Calculated results with some random noise added

{"formula": "aluminum arsenide", "case": "silicon–tellurium complex (Si(Al)–Te(As))", "xc": "approximate HSE06", "E_bind (positive means attraction) for Si(Al) (q = +1) + Te(As) (q = +1) + 2 e⁻ → (Si(Al)–Te(As)) (q = 0) [eV]": 0.64}
{"formula": "gallium(III) arsenide", "case": "carbon–tellurium complex (C(As)–Te(As))", "xc": "approximate HSE06", "E_bind (positive means attraction) for EF at the CBM [eV]": 0.62}
{"formula": "ordered Hf0.5Zr0.5O2", "sg": "#7", "case": "aluminum–gallium complex (Al(Hf)–Ga(Hf)), an ordered alloy", "xc": "approximate HSE06", "remark": "the host may rearrange around Al_Hf–Ga_Hf(0)", "E_bind (positive means attraction) for Al(Hf) (q = 0) + Ga(Hf) (q = 0) → (Al(Hf)–Ga(Hf)) (q = 0) [eV]": 1.39}
{"formula": "monoclinic hafnia", "sg": "#14", "case": "lutetium–copper complex (Lu(Hf)–Cu(i))", "xc": "approximate HSE06", "E_bind (positive means attraction) for Lu(Hf) (q = -1) + Cu(i) (q = +2) → (Lu(Hf)–Cu(i)) (q = +1) [eV]": 0.27}
{"formula": "zinc blende Si0.5Ge0.5", "case": "boron–vacancy complex (B(Ge)–V(Si)), an ordered alloy", "xc": "approximate HSE06", "E_bind (positive means attraction) for EF at the VBM [eV]": 0.76}
{"formula": "quartz (silicon dioxide)", "sg": "#154", "case": "nitrogen–tin complex (N(O)–Sn(Si))", "xc": "approximate HSE06", "E_bind (positive means attraction) for N(O) (q = -1) + Sn(Si) (q = 0) → (N(O)–Sn(Si)) (q = -1) [eV]": 0.19}
{"formula": "sapphire (aluminum oxide)", "case": "magnesium–nitrogen complex (Mg(Al)–N(O))", "xc": "approximate HSE06", "E_bind (positive means attraction) for neutral defects [eV]": 1.24}
{"formula": "cubic indium(III) oxide", "case": "carbon–tin complex (C(O)–Sn(In))", "xc": "approximate HSE06", "remark": "C_O–Sn_In(+7) has rearranged away from the named sites; C_O–Sn_In(+7) may not be converged; C_O(+6) may not be converged", "E_bind (positive means attraction) for C(O) (q = +6) + Sn(In) (q = +1) → (C(O)–Sn(In)) (q = +7) [eV]": -2.47}
{"formula": "cubic calcium fluoride", "case": "lanthanum–yttrium complex (La(Ca)–Y(Ca))", "xc": "approximate HSE06", "remark": "the host may rearrange around La_Ca–Y_Ca(0)", "E_bind (positive means attraction) for neutral defects [eV]": 0.78}
{"formula": "gallium(III) nitride", "case": "fluorine–phosphorus complex (F(N)–P(N))", "xc": "approximate HSE06", "E_bind (positive means attraction) for neutral defects [eV]": 0.59}
{"formula": "magnesia", "case": "scandium–vacancy complex (Sc(Mg)–V(O))", "xc": "approximate HSE06", "E_bind (positive means attraction) for neutral defects [eV]": 0.57}
{"formula": "2H-MoS2", "sg": "P63/mmc", "case": "Se on S's site next to Ti on Mo's site", "xc": "approximate HSE06", "E_bind (positive means attraction) for Se(S) (q = 0) + Ti(Mo) (q = -2) → (Se(S)–Ti(Mo)) (q = -2) [eV]": 0.43}